Neural-network predictions for materials that may not exist (not simulated directly):

Calculations on Sr2ZnMoO6 (P21/c) (at 300 K) with ML-r2SCAN yield a four phonon percent of heat carrying phonons scattering of 14.
With ML-r²SCAN+rVV10 and r²SCAN, we obtain for Be$_5$OSe$_4$ (R3m, no. 160) a largest clamped film e31f of 0.32 C/m².
With ML-r²SCAN+U, we obtain for cesium potassium cadmium oxide (Cs$_2$K$_2$Cd$_3$O$_5$) (P-1, no. 2) (at T = 300 K) a lattice thermal conductivity in 100 nm grains of 0.8 W/(m K).
With ML-r2SCAN, we obtain for cadmium palladium gold fluoride (Cd$_3$PdAu$_6$F$_{28}$) (P2/m, no. 10) a Debye temperature of the mean phonon frequency of 522 K.
With ML-r²SCAN+rVV10, we obtain for IS$_4$V (C2/c, no. 15) a spin polarisation at Fermi level of 43 %.
Calculations on hexagonal TaSi$_2$ (0001) deposited on delafossite PtCoO$_2$ (11-20) with ML-r²SCAN+rVV10 yield a contact potential of -0.6 eV.
Calculations on LiInSeS (I212121) with ML-HSE06 yield a refractive index of 2.2.
With ML-r²SCAN with HSE06 band edges, we obtain for a vacant Ru site in cubic ruthenium diselenide (at the chemical potential limit most favorable to the defect) (remark: further charges may be stable) a formation energy with Fermi level at valence band top (charge 0) of 1.5 eV.